Estimates, from a fitted model

# ML-estimated dielectric constant; ML-estimated total thermal conductivity [W/(m K)]; ML-estimated Debye temperature [kelvin]; ML-estimated elastic modulus E [GPa]
Ba1.6Sr0.4TbNbCe0.018O6.036, 40 1.9 410 183
Ba2Sc0.2Yb0.8NbCe0.018O6.036, 36 3.0 420 193
CrMnO3, 16 5.8 610 239
Sr2PbP2(H2O5)2 (P-1), 14 1.1 340 72
Li2WS4 (Fd-3m), 7.9 2.1 220 26.2
SrTi0.69Hf0.31O3 (P4mm), 180 4.8 490 249
LiClO3, 5.7 1.7 350 38.6
Ba2Nb0.9CrSb0.1O6, 22 2.8 470 227
Sr2MgTeO6, 14 3.5 510 194
NaNi4P3O12, 7.1 4.0 600 153
Na4EuCoSb4O15, 13 2.3 450 141
TlCoPO4, 10 1.7 290 59
La2CrCoO6, 21 2.6 400 156
Gd2Ce4SO14 (P-1), 16 3.9 390 148
Al2O2P5Si2SrYb, 14 2.8 380 104
Sm2Pt2O7, 14 5.7 410 222
Tb2VSbO7, 22 1.9 450 194
BeGaTiO4(OH), 13 3.8 640 200
SeF6 (Pnma), 3.7 1.4 150 10.7
Mg2Ni3Ru2F18, 5.5 2.6 390 84
HoFe0.05Sc0.95O3, 22 3.1 510 226
CeCr5ClO11, 14 4.0 480 153
Cs3Bi2Ru2Cl15, 7.7 0.57 140 18.7
Co2.79Ni0.21O4, 11 9 510 194